Predictions of a model fitted to DFT for real and hypothetical materials

ML-r²SCAN gives RuScPt6 [P4/mmm] a compression modulus of 243 GPa.
ML-r²SCAN gives Ca4CuAu3 [P4/nmm] a plasma frequency of 5.51 eV.
an ML model of a dielectric-dependent hybrid with spin–orbit coupling gives the β-(Al0.375Ga0.625)2O3–β-Al0.75In0.25GaO3 heterointerface, pseudomorphic on β-Al0.25In0.5Ga1.25O3(010) (remark: this method failed a lab check) a band offset CBM(β-Al0.75In0.25GaO3) − CBM(β-Al0.75Ga1.25O3) of -0.18 eV.
ML-HSE predicts that Ca9Tl13FeBr2Cl2O28 [P-1] has a predicted energy gap of 1.61 eV.